compound & symmetry & system & theory & remark & result \\
\hline
AuPt$_{3}$Ag$_{4}$Cr$_{4}$Mg$_{12}$ & C2/m, no. 12 & (100) facet & ML-r2SCAN meta-GGA & - & work function 3.87 eV \\
NaCs$_{3}$HF$_{3}$ & R3, no. 146 & - & ML-r2SCAN meta-GGA & - & predicted band gap 4.25 eV \\
Lu4TiN4 & I4/m & - & ML-DFT (PBEsol) & - & shear modulus 114 GPa \\
Cu2Al2TeS3 & C2 & interstitial H & an ML model of the study of a defect (r²SCAN, against HSE06's band edges) & further charges may be stable & defect's formation energy in mid-gap, under the growth that favours it 1.65 eV \\
cubic Li$_{2}$S(110) on top of orthorhombic Sc$_{2}$Se$_{3}$(001), fit 2 & - & - & ML-r²SCAN+rVV10 with HSE06 band edges & - & valence offset (film less substrate) -1.16 eV \\
Ra2P & R-3m & - & ML-r2SCAN meta-GGA & - & shear modulus 5.3 GPa \\
Ga$_{4}$W$_{2}$Ge & R-3, no. 148 & - & ML-r2SCAN meta-GGA & - & shear modulus 81 GPa \\
GaAs/In0.75Al0.25As0.4375P0.5625 on GaAs(001) & - & - & ML-HSE06 with spin–orbit coupling & this method failed a lab check & electron barrier from the first layer into the second 0.01 eV \\